Neural-network predictions for possibly hypothetical materials (not calculations).

crystal & symmetry & functional & remark & result \\
\hline
Ca$_{5}$PaN$_{5}$ & C2/m, #12 & ML-r2SCAN & - & hole mass 1.3 m_e \\
Cmc21 MoP2(021) on Pnma GeSe(100) & - & ML-r²SCAN+rVV10 with HSE06 band edges & this method failed a lab check & electron barrier 0.8 eV \\
In$_{2}$Mg$_{2}$O$_{5}$ & P4$_{2}$/m, #84 & ML-r2SCAN & - & predicted band gap 2.2 eV \\
amorphous silicon tantalum oxide (Si$_{0.53}$Ta$_{0.47}$O$_{2.235}$) & - & ML-HSE06 & a learned potential made the glass & predicted gap with tail states 5.1 eV \\
a-S-Sb-Te-Se (23 at.% Sb, 22 at.% Te and 21 at.% Se, balance S) & - & ML-r²SCAN+rVV10 & a learned potential made the glass & formation energy 0.0 eV/atom \\
Ta(110)–LaInO$_{3}$(001) interface & - & ML-r²SCAN+rVV10 with HSE06 band edges & - & electron barrier 0.7 eV \\
La$_{2}$CoNiSi$_{4}$ & Amm2, #38 & ML-r2SCAN & - & predicted band gap 0.0 eV \\
amorphous silicon lanthanum aluminum oxide (Si$_{0.59}$La$_{0.32}$Al$_{0.09}$O$_{1.795}$) & - & ML-r²SCAN+rVV10 & a learned potential made the glass & formation energy -3.3 eV/atom \\